These calculated values have been blurred a little, so none is exact.

The partition energy (inside Al0.25Ga0.75N less inside GaN) for Al- or Ga-site Be at the Al0.25Ga0.75N-on-GaN(0001) interface (2.85×10¹⁴ per cm²), according to approximate DFT (r2SCAN), is about 0.06 eV.
Estimated partition energy (inside In0.25Ga0.75As less inside GaAs) for C replacing As at the interface between In0.25Ga0.75As and the GaAs(001) substrate (1.56×10¹⁴ per cm²) (approximate hybrid DFT (HSE06)): about -0.09 eV.
Q: What is the approximate hybrid DFT (HSE06) partition energy (inside Si0.5Ge0.5 less inside Si) for N incorporated on Ge or Si sites at the boundary between the Si0.5Ge0.5 layer and the underlying Si(111) (1.95×10¹⁴ per cm²) (remark: another sort of site lies lower; the alloy is an ordered stand-in)? A: 0.19 eV.
The approximate DFT (r2SCAN) functional places the partition energy (inside In0.25Ga0.75As less inside GaAs) for Bi in place of As at the interface of In0.25Ga0.75As on GaAs(001) (1.56×10¹⁴ per cm²) at 0.00 eV.
With exchange and correlation described by approximate hybrid DFT (HSE06), the partition energy (inside Si0.5Ge0.5 less inside Si) for the F interstitial at the interface between Si0.5Ge0.5 and the Si(001) substrate (1.69×10¹⁴ per cm²) (remark: the alloy is an ordered stand-in) is 0.16 eV.
For reference, the approximate DFT (r2SCAN) partition energy (inside Ge less inside Si) for substitutional Pb on Ge or Si sites at the Ge/Si(111) interface (1.95×10¹⁴ per cm²) is about -0.03 eV.
In the case of substitutional In on Ge or Si sites at the Ge/Si(110) interface (1.59×10¹⁴ per cm²), the partition energy (inside Ge less inside Si) from approximate hybrid DFT (HSE06) is -0.6 eV.
In this work, the partition energy (inside In0.25Ga0.75As less inside GaAs) for Ga- or In-site Si at the In0.25Ga0.75As-on-GaAs(001) interface (1.56×10¹⁴ per cm²) at the approximate DFT (r2SCAN) level is about -0.11 eV.
